Crystal  Space group  Theory  Result
Fe2Te3 (iron(III) telluride)  P61  ML-r²SCAN+rVV10  DOS effective mass md* of the conduction band 3.7 m_e
Se8AgBi5  I-4  ML-r²SCAN+rVV10  mh* (ab plane) 1.00 m_e